# Learned estimates of DFT results (not simulated directly)

Calculations on EuCo4 (I4/mmm) with ML-DFT (r2SCAN) yield an enthalpy of formation of 0.04 eV atom⁻¹.

With ML-DFT (r2SCAN), we obtain for RbAuIn2 (Cmcm) an enthalpy of formation of -0.35 eV atom⁻¹.

With ML-DFT (r2SCAN), we obtain for CuRh2Ir (Amm2) an enthalpy of formation of 0.02 eV atom⁻¹.

With ML-r²SCAN+rVV10, we obtain for La2YInN (R3m) an enthalpy of formation of -1.03 eV atom⁻¹.

With ML-DFT (r2SCAN), we obtain for La2NS (R-3m) an enthalpy of formation of -2.01 eV atom⁻¹.

Calculations on Co2NiGa8 (Cmmm) with ML-DFT (r2SCAN) yield an enthalpy of formation of -0.18 eV atom⁻¹.

With ML-r²SCAN+rVV10, we obtain for Tl2GaCl9 (C2221) an enthalpy of formation of -0.98 eV atom⁻¹.

With ML-DFT (r2SCAN), we obtain for CsZnScSe2S (Cmcm) an enthalpy of formation of -1.58 eV atom⁻¹.